BaCu₂As₂O₈ (Pmn2₁, orthorhombic); ML-r2SCAN+U; average electron effective mass: 12.2 m_0
amorphous Ge₇₄In₅Sb₂₁; ML-r2SCAN with HSE06's shift (remark: a learned potential made the glass; this method failed a lab check); predicted Tauc gap energy E_T: 0.27 eV
amorphous Si₀.₄₆K₀.₃₃P₀.₁₁B₀.₁O₁.₅₁; ML-r2SCAN+rVV10 (remark: a learned potential made the glass); formation energy: -2.71 eV/atom
Al₂La₆SiO₁₄ (P3, trigonal); ML-r2SCAN; average electron effective mass: 1.95 m_0
Zn₂Rh₃Al (C2/m, monoclinic), (2 0 1̄) surface; ML-r2SCAN+rVV10; work function: 4.64 eV
NiPtCl6 (R-3m); ML-r2SCAN+rVV10; predicted electronic band gap: 1.62 eV
MgN₀.₂₆O₀.₆₁/single-layer MoTe₂ heterojunction; ML-r2SCAN with hybrid band edges (remark: a learned potential made the glass; this method failed a lab check); ΔE_c (insulator relative to the semiconductor): 1.53 eV
monolayer MoTe2 on Bi(0001); ML-r2SCAN+rVV10 with HSE06 band edges (remark: this method failed a lab check); Schottky barrier Φ_n: 0.30 eV
IrLa₂CaO₆ (R3, rhombohedral), (011̄5) surface; ML-r2SCAN; ionization potential (IP): 3.94 eV
Ru₃Tb₂Si₅ (Immm, orthorhombic); ML-r2SCAN; ΔE_f: -0.89 eV/atom
amorphous Zn33Ta24Ge23S20 oxide; ML-r2SCAN (remark: a learned potential made the glass); static dielectric constant: 10.4
In₆Ta₄K₃N₁₁ (I4/mmm, tetragonal); ML-r2SCAN; plasma frequency: 2.73 eV
amorphous Se₇Si₃₂Ti₆₁; ML-r2SCAN (remark: a learned potential made the glass); static dielectric constant: 17.1
Ti₃AlC(100)/Cu(110), lattice match 4; ML-r2SCAN+rVV10 (remark: this method failed a lab check); work of separation W_sep: 3.25 J m⁻²
TiNi₃ contact on diamond(100); ML-r2SCAN; areal energy density of the interface: 3.76 J m⁻²
Au₃RhPd₂₆V₂ (C2/c, monoclinic); ML-r2SCAN; plasma frequency: 3.29 eV